These calculated values have been blurred a little, so none is exact

| crystal | case | theory | remark | result |
|---|---|---|---|---|
| wurtzite GaN | Ge on Ga's site next to Zn on Ga's site | approximate HSE06 | - | neutral complex dissociation energy 3.97 eV |
| monoclinic HfO2 | substitutional strontium on the hafnium sublattice next to interstitial lithium | approximate HSE06 | the host may rearrange around Sr_Hf–Li_i(+1); the host may rearrange around Sr_Hf(0) | binding energy (attraction positive) for Sr_Hf(0) + Li_i(+1) → Sr_Hf–Li_i(+1) 0.86 eV |